Values estimated by a neural network for known or invented materials (not first-principles results).

Formula; Symmetry; Functional; Ratio of absorption cross-section to particle volume for a small sphere suspended in water at wavelengths of 400 to 700 nm [μm²/μm³]
P2 Rh3 Ti1; Pmc2₁; ML-r²SCAN; 11
Cr1 N5 Ti4; C2/m; ML-r²SCAN; 32
TlW5O8; C2/m; ML-r²SCAN; 12
Ge1 La3 S2; C2/m; ML-r²SCAN+rVV10; 17
Ru1 Sc1; Pnma; ML-r²SCAN; 11
Rh2 Ru1; R3̄m; ML-r²SCAN; 5.9
Mo1 Nb3 Sb2; Imma; ML-r²SCAN; 10
Bi1 Ir1 Sr4; C2/c; ML-r²SCAN; 19
Ti15ReSi16; Cm; ML-r²SCAN; 14
NaHf7B2N; P-1; ML-r²SCAN; 17
Pd5 Sr1 Y4; P4/mmm; ML-r²SCAN; 33
Fe4Nb3Au; P4/mmm; ML-r²SCAN; 11